compound; functional; remark; work of separation [J/m²]
Na(110) on Si-ended V3Si(111) (A15 structure); ML-r2SCAN+rVV10; this method failed a lab check; 1.26
tungsten carbide-structured TaN(10−10) covered by Os(0001); ML-r2SCAN+rVV10; this method failed a lab check; 2.98
SrVO3(110) covered by Rh(001); ML-r2SCAN+rVV10; this method failed a lab check; 1.75
LaInO3(010) covered by Au(001); ML-r2SCAN+rVV10; this method failed a lab check; 1.57
Cu(111) on PbWO4(001) (scheelite structure); ML-r2SCAN+rVV10; this method failed a lab check; 0.65
Os(0001) on Mo-ended MoB2(0001) (rhombohedral MoB2 structure); ML-r2SCAN+rVV10; this method failed a lab check; 5.97
Li2O(111) covered by W(110); ML-r2SCAN+rVV10; this method failed a lab check; 0.64
Zr-terminated Zr2SnC(0001) covered by Zn(0001); ML-r2SCAN+rVV10; this method failed a lab check; 3.29
B-terminated TiB2(0001) covered by Bi(0001); ML-r2SCAN+rVV10; this method failed a lab check; 1.45
TaB(111) covered by Fe(110); ML-r2SCAN+rVV10; this method failed a lab check; 4.79
rutile-structured GeO2(101) covered by Na(110); ML-r2SCAN+rVV10; this method failed a lab check; 1.86
Ga(010) on Ta-ended Ta2N(10−11) (ε-Fe2N structure); ML-r2SCAN+rVV10; this method failed a lab check; 3.67
B-terminated TiB2(0001) covered by Ni(001); ML-r2SCAN+rVV10; this method failed a lab check; 5.51
NaTaO3(010) covered by Al(001); ML-r2SCAN+rVV10; this method failed a lab check; 0.66
Cd(0001) on Mo2B(101) (CuAl2 structure); ML-r2SCAN+rVV10; this method failed a lab check; 2.52
IrO2(100) covered by Re(0001); ML-r2SCAN+rVV10; this method failed a lab check; 3.85
Ta2Si(112) covered by Bi(0001); ML-r2SCAN+rVV10; this method failed a lab check; 1.59
Cu2O(111) covered by In(101); ML-r2SCAN+rVV10; this method failed a lab check; 1.31
Ta-terminated tungsten carbide-structured TaN(0001) covered by Pb(001); ML-r2SCAN+rVV10; this method failed a lab check; 2.75
Ir(001) on LiCl(001) (rock salt structure); ML-r2SCAN+rVV10; this method failed a lab check; 0.58
NbC(001) covered by W(110); ML-r2SCAN+rVV10; this method failed a lab check; 3.98
Ni2Si(100) covered by Ir(001); ML-r2SCAN+rVV10; this method failed a lab check; 4.70
CuAu(101) on ScN(001) (rock salt structure); ML-r2SCAN+rVV10; this method failed a lab check; 1.43
TaN-terminated ε-TaN-structured TaN(11−21) covered by Li(110); ML-r2SCAN+rVV10; this method failed a lab check; 2.19